In place of calculations or measurements, all entries below give a machine-learned model's estimate of what the named method would yield. Some random noise has been added.

For Cu(111) on MnP-type NiGe(011) with F at an areal density of 12.6 nm^-2 trapped beneath the film (remark: not checked against measurements), the relaxed work of adhesion at the ML-predicted r2SCAN level of theory is about 0.8 J/m2.
ML-predicted r2SCAN | the Ir(111)/delafossite-type PtCoO2(01-12) interface after the addition of S at an areal density of 8.7 nm^-2 (remark: not checked against measurements) | impurity-modified work of separation | 0.8 J/m2
ML-predicted r2SCAN+rVV10 predicts the work of separation (relaxed, with the impurity staying on whichever surface gives the lower energy) for CuAu(101) deposited over 8.6 atoms/nm² of F on rock salt-type TaN(110) (remark: this method has passed no lab check, and failed one on pairs that react) to be 0.6 J/m².
Note that the ML-predicted r2SCAN relaxed separation work for CuAu(101) on Zr-ended aluminium diboride-type ZrB2(0001) with H at an areal density of 11.5 nm^-2 trapped beneath the film (remark: not checked against measurements) is 1.4 J/m².
ML-predicted r2SCAN+rVV10 predicts the interfacial work of separation (both surfaces relaxed, impurity retained by the one that binds it more strongly) for Pt(001) on MgO(110) (rock salt structure) with 6.0 atoms/nm² of F where the two meet (remark: this method failed a lab check: a work of adhesion's change between two substrates) to be 1.6 J/m2.
For reference, the ML-predicted r2SCAN+rVV10 separation energy per unit area (after relaxation, impurity kept on the side that minimizes the energy) for Mo-ended SrMoO3(001) (cubic perovskite structure) coated with Mo(110), with F at a coverage of 1 ML at the boundary (remark: this method has passed no lab check, and failed one on pairs that react) is 1.5 J/m2.
The value we adopt for the ML-predicted r2SCAN+rVV10 relaxed work of adhesion of an overlayer of Ag(111) on C-ended tungsten carbide-type WC(0001) with S impurities at 5.9e14 cm⁻² at the buried interface (remark: this method has passed no lab check, and failed one on pairs that react) is about 0.9 J/m².
The short answer is that the ML-predicted r2SCAN relaxed separation energy per unit area for a film of In(101) on Mo-ended CuAl2-type Mo2B(001) with 8.7 atoms of C per square nanometre at the interface (remark: not checked against measurements) is 1.2 J/m².
Note on the Na(110)-on-Ru-ended RuSi(111) (caesium chloride structure) interface carrying 2.7 atoms of B per square nanometre (remark: this method has passed no lab check, and failed one on pairs that react): relaxed separation work with ML-predicted r2SCAN+rVV10 is 1.54 J/m².
Here the relaxed separation work for an interface holding Cr at 1 monolayer coverage between Cu(111) and K2NiF4-type Sr2TiO4(001) (remark: not checked against measurements) is given by ML-predicted r2SCAN as 1.36 J/m².
Q: What is the ML-predicted r2SCAN relaxed film-substrate work of separation for fluorite-type CaF2(111) coated with Pt(111), with 4.5e14 atoms/cm² of Cl at the boundary (remark: not checked against measurements)? A: 0.2 J/m².
Density functional theory with ML-predicted r2SCAN puts the work of separation (relaxed separated slabs minus the joined interface, per unit area, with the impurity on its preferred side) for an interface holding 7.2e14 O atoms per square centimetre between TiN(001) and Ti-ended 211 MAX-type Ti2AlC(0001) (remark: not checked against measurements) at about 1.0 J/m².
